These calculated values have been blurred a little, so none is exact

| compound | symmetry | system | theory | migration energy for two-dimensional diffusion in the (0 0 1) plane [eV] |
|---|---|---|---|---|
| SiC | P63mc | Hf migration by the interstitial mechanism, 4H, charge +4 | approximate r2SCAN | 2.23 |